{"formula": "amorphous bismuth titanium zinc oxide (Ti/(Bi+Ti+Zn) = 0.17, Zn/(Bi+Ti+Zn) = 0.08)", "xc": "ML-r2SCAN+rVV10", "remark": "a learned potential made the glass", "density (d) [g/cm³]": 7.81}